README: all listed values are machine-learned estimates of what the stated method would give and should not be cited as calculations or measurements. Some random noise has been added.

The pair binding energy for Al at a site normally held by Si and interstitial S in adjacent positions in the orthorhombic Si2N2O lattice (remark: all defects neutral), according to ML-estimated HSE06, is 2.39 eV.
The pairing energy (isolated neutral defects minus neutral pair, positive if bound) for zinc-blende CdTe containing the V_Te defect and the Mn_i defect as nearest neighbours, according to ML-estimated HSE06, is about 1.9 eV.
In the case of the 1NN complex of B occupying one Te site with an extra Sc atom on the monolayer in monolayer MoTe2 (remark: all defects neutral), the binding energy from ML-estimated HSE06 is about 1.77 eV.
Next is Bi substituting for La and the Ca-on-La substitution in adjacent positions in the La2O3 (P-3m1) lattice, where ML-estimated HSE06 puts the pair dissociation energy (energy needed to split the neutral pair into isolated neutral defects) at 3.7 eV.
The short answer is that the ML-estimated HSE06 pairwise binding energy for interstitial Cu immediately neighbouring Ti at a site normally held by Mg in MgO (remark: all defects neutral) is 0.50 eV.
ML-estimated HSE06 neutral complex binding energy for one S atom in an interstitial position directly beside a single F interstitial in Al2O3 (R-3c): 1.37 eV.
Here the complex binding energy (sum of the two neutral formation energies minus that of the neutral pair) for Ga occupying one La site with one Na atom in an interstitial position as its nearest neighbour in hexagonal La2O3 is given by ML-estimated HSE06 as 1.36 eV.
ML-estimated HSE06 puts the complex binding energy (sum of the two neutral formation energies minus that of the neutral pair) for W at an interstitial site and C at an interstitial site side by side in fluorite CeO2 at 1.5 eV.
Estimated pair dissociation energy (energy needed to split the neutral pair into isolated neutral defects) for a complex of Ca occupying one Sr site and a single As atom replacing O at nearest-neighbour separation in tetragonal SrTiO3 (ML-estimated HSE06): about 0.35 eV.
[ML-estimated HSE06] The neutral-pair binding energy for the nearest-neighbour configuration of one F atom in place of a host O atom and H occupying one O site in α-Al2O3 is 3.2 eV.
What does ML-estimated HSE06 give for the binding energy of a defect pair in ZrSiO4 (I41/amd) with a single In atom replacing Si next to Cr at an interstitial site (remark: all defects neutral)? about 5.68 eV.
The ML-estimated HSE06 number for the association energy (energy released on pairing, with all species neutral) of an interstitial Ag atom directly beside a single Li interstitial in SnO2 (P42/mnm) is 0.7 eV.
Applied to the N-on-O substitution with a vacant Zr site as its nearest neighbour in HfZrO4, ML-estimated HSE06 gives the binding energy (neutral pair relative to its separate neutral parts, positive if bound) as 2.4 eV.
The neutral complex binding energy that ML-estimated HSE06 assigns to monolayer WSe2 containing the Ga_W substitutional defect and an empty W lattice site as nearest neighbours is 0.8 eV.
